Predictions of a model fitted to DFT for possibly hypothetical materials

Crystal & Symmetry & Case & Functional & Remark & Result \\
\hline
Sc4CdZn3 & P4/mmm & neutral Zn vacancy, Zn-rich & ML-DFT (r2SCAN) & - & ΔEf 1.69 eV \\
HfTa2O7 & Pa-3 & interstitial H & ML-hybrid DFT (HSE06) & further charges may be stable & donor level (+1/0) above Ev 4.44 eV \\
Ga7Si & R3m & - & ML-DD-RSH-CAM with spin-orbit coupling & - & estimated VBM–CBM gap 0.68 eV \\
Ca3ZnGa2 & P4/mmm & - & ML-DFT (r2SCAN) & - & rigidity modulus 27.3 GPa \\